Machine-learning estimates, not calculations

Q: What does ML-predicted HSE06 give for substitutional La on the Hf sublattice next to an extra, interstitial N atom in monoclinic HfO2?
A: The fixed-charge binding energy for La_Hf(-1) + N_i(+2) → La_Hf–N_i(+1) is 0.92 eV.